Estimates, from a fitted model

For each compound: ML-estimated band gap [eV]; ML-estimated thermal conductivity [W/mK]; ML-estimated volume modulus [gigapascals]
Ga1.1Sb0.9Te0.015 is 0.66, 8.5, 56
Cs2ZrF4Br2 is 4.98, 0.88, 17
BeTe0.8Se0.2 is 2.84, 24.8, 71
Pb3Tb2P4S16 is 2.44, 0.81, 36
NaCe2TaO6 is 2.62, 2.24, 110
Ti2N2O is 1.50, 7.7, 200
Rb2Zn4Cd3Te2S6 is 2.51, 0.96, 39
La2SiTeO4 [Pbcm] is 2.86, 2.98, 100
Cu0.93Cd2.1285Ba0.0215In0.93Se4 is 1.13, 2.37, 51
YAl(BO3)2 is 7.37, 9.1, 180
KGdGeS4 is 3.29, 1.30, 28
Pd0.1Zn0.9Se is 1.89, 4.00, 60
MnNiBi2Se5 is 0.47, 0.92, 43
AgIn2Se3Ir0.04Br0.96 is 1.63, 0.64, 26
Gd(AgS)3 is 1.76, 0.476, 61
Rb2Nd2Sb2Se9 is 1.46, 0.67, 25
SmEuAgS3 is 1.89, 1.13, 57
Li5InSe4 is 2.90, 2.84, 34
ordered Al0.5Ga1.5S3 is 3.32, 1.78, 47
GaSb0.99N0.01 is 0.59, 16.9, 57
Cu0.1485Ag0.0015Bi2Se3 is 0.63, 0.68, 40
CsYTe2 is 2.46, 1.36, 29
InAs0.9Si0.1 is 0.49, 4.40, 61
CsP is 1.25, 0.90, 16
AsCNCl is 3.51, 1.98, 11
P2Te3 is 1.03, 1.65, 28
Pb(AuSe)2 is 1.09, 1.75, 39
Cs2WO3.48Cl2.52 is 3.91, 0.84, 14
Cs2SnI5.76H0.24 is 1.08, 0.380, 10
Ba3In2P4 is 1.34, 1.47, 43
NaGeH6BrN2O2 is 4.71, 1.50, 23
Li2Cu(NO3)4 is 3.24, 2.06, 21